Estimates for ideal, clean interfaces

| Formula | Method | Separation work [J/m2] |
|---|---|---|
| NiB(010)/Ta2AlC(0001) | surrogate r2SCAN+rVV10 | 4.9 |
| NbTe2(20-1)/VTc(110) | surrogate r2SCAN+rVV10 | 2 |